AgSc$_3$Zr$_2$ (P4/mmm), (103)-oriented surface by ML-r2SCAN → work function 3.7 eV
Fm-3m NaI(100) on Cmce Bi2TeO6(010) by ML-r²SCAN+rVV10 with HSE06 band edges → valence offset (film less substrate) 0.9 eV
cubic holmium arsenide (100)/cubic sodium iodide (100) Schottky contact by ML-r²SCAN+rVV10 with HSE06 band edges (remark: this method failed a lab check; 4f levels left out) → electron barrier 1.9 eV
CuNi$_5$ (P6/mmm), (11$\bar{2}$4)-oriented surface by ML-r²SCAN+rVV10 → work function 4.8 eV
AuCa$_2$Si$_3$ (P6/mmm), point defect $\mathrm{v_{Ca}}^{0}$, calcium chemical potential at its upper limit by ML-r2SCAN → formation energy 3.4 eV
AuLaS$_3$Sr (P2$_1$/m) by ML-r²SCAN+rVV10 → hole mass 0.8 m_e
zinc telluride/GaAs$_{1-x}$Sb$_x$ (x = 0.9375) heterojunction on Al$_{0.5625}$Ga$_{0.4375}$Sb(110) by ML-HSE06 with spin–orbit coupling (remark: this method failed a lab check) → electron barrier from the first layer into the second -0.7 eV
P63/mmc Ti(10-10) on Cmc21 Ca3Ti2O7(100) by ML-r²SCAN+rVV10 (remark: this method failed a lab check) → work of separation 2.4 J/m²
Sc2(HfN2)3 (C2/m) by ML-r2SCAN → electron effective mass 0.4 m_e
amorphous hafnium silicon bismuth oxide (Hf$_{0.65}$Si$_{0.24}$Bi$_{0.11}$O$_{1.945}$) by ML-r²SCAN+rVV10 (remark: a learned potential made the glass) → formation energy -3.3 eV/atom
1L molybdenum ditelluride supported on tungsten disilicide (110) by ML-r²SCAN+rVV10 → unrelaxed work of separation 1.0 J/m²
TlAgS (Pnma), interstitial S by ML-DD-RSH-CAM (remark: further charges may be stable) → transition level above valence band (0/-1) 1.0 eV
AlY (Cmcm), (110)-oriented surface by ML-r2SCAN → work function 2.7 eV
amorphous zirconium lanthanum hafnium oxide (Zr$_{0.66}$La$_{0.26}$Hf$_{0.08}$O$_{1.87}$) by ML-r²SCAN+rVV10 (remark: a learned potential made the glass) → formation energy -3.7 eV/atom
OZn$_{16}$Zr$_2$ (P2$_1$), (010)-oriented surface by ML-r2SCAN → surface energy 1.2 J/m2
Cs$_3$H$_8$Tc (I$\bar{4}$2m), (001)-oriented surface by ML-r2SCAN → surface energy 0.2 J/m2
rhombohedral magnesium cyanamide (11$\bar{2}$0)/cubic germanium(111) junction by ML-r²SCAN+rVV10 (remark: this method failed a lab check) → work of separation 0.8 J/m²
amorphous boron silicon barium oxide (B$_{0.44}$Si$_{0.38}$Ba$_{0.18}$O$_{1.6}$) by ML-r²SCAN+rVV10 (remark: a learned potential made the glass) → density 3.0 g/cm³
In$_{0.3125}$Ga$_{0.6875}$As$_{0.25}$P$_{0.75}$/Al$_{0.8125}$Ga$_{0.1875}$As$_{0.875}$P$_{0.125}$ heterojunction on GaAs(001) by ML-HSE06 with spin–orbit coupling (remark: this method failed a lab check) → hole barrier from the first layer into the second 0.2 eV
cubic gold(111)/orthorhombic bismuth trifluoride (101) Schottky contact by ML-r²SCAN+rVV10 with HSE06 band edges (remark: this method failed a lab check) → electron barrier 2.0 eV
Ca2AlAsO6 (P21/c), (100) surface by ML-r2SCAN → surface energy 1.5 J/m2
tantalum nitride (10$\bar{1}$1) [P$\bar{6}$m2]/tetragonal magnesium germanium phosphide (100) Schottky contact by ML-r²SCAN+rVV10 with HSE06 band edges (remark: this method failed a lab check) → electron barrier 1.1 eV
cubic thorium(100)/cubic rubidium fluoride (100) Schottky contact by ML-r²SCAN+rVV10 with HSE06 band edges (remark: this method failed a lab check) → electron barrier 0.6 eV
Pt2Th (Immm) by ML-r2SCAN → bulk modulus 161 GPa